# A fitted model's guesses for known or invented materials (not simulated directly)

When a (116)-oriented surface of ThSnS4 (space group I4_1/acd) is calculated with ML-r2SCAN, the surface energy is 0.45 J/m².
We ran ML-r2SCAN on a (10-10)-oriented surface of Ti6Al16Cu7Mo3W9 (space group P6_3/mmc) and found that its surface energy is 2.20 J/m².
When a (11-20)-oriented surface of CuSc7O12 (space group R-3) is calculated with ML-r2SCAN, the surface energy is 1.43 J/m².
When a (105)-oriented surface of FeCo3Ir4 (space group I4/mmm) is calculated with ML-r2SCAN, the surface energy is 2.53 J/m².
When a (201)-oriented surface of Fe7Al8 (space group C2/m) is calculated with ML-r2SCAN, the surface energy is 1.95 J/m².
When a (1-10)-oriented surface of W4Te11SO48 (space group P-1) is calculated with ML-r2SCAN, the surface energy is 1.14 J/m².
When a (10-11)-oriented surface of Sr4NiF6 (space group R-3c) is calculated with ML-r²SCAN+U, the surface energy is 0.48 J/m².
We ran ML-PBEsol on a (011)-oriented surface of Ca3In11 (space group Immm) and found that its surface energy is 0.56 J/m².